Surrogate-model predictions

{"compound": "wurtzite AlN", "space_group": "P63mc", "system": "substitutional Mo on the Al site with K occupying one Al site as its nearest neighbour", "method": "estimated HSE06", "binding energy, neutral complex from neutral partners [eV]": 4.1}